| formula | theory | remark | CBO (second layer − the first layer) [eV] |
|---|---|---|---|
| ZnSe0.375Te0.625/Zn0.5Cd0.5Se on GaAs(001) | ML-HSE06 + spin-orbit coupling | this method failed a lab check | -0.85 |
| In0.25Al0.75N/In0.1875Al0.8125N on GaN(0001) | ML-HSE06 + spin-orbit coupling | this method failed a lab check | 0.26 |
| InAsP (P content 56.25%)/InPSb (Sb content 50%) heterojunction, coherently strained to (001)-oriented GaSb | ML-HSE06 + spin-orbit coupling | this method failed a lab check | 0.24 |
| In0.25Al0.125Ga0.625As/gallium arsenide heterojunction, coherently strained to (001)-oriented InP | ML-HSE06 + spin-orbit coupling | this method failed a lab check | 0.03 |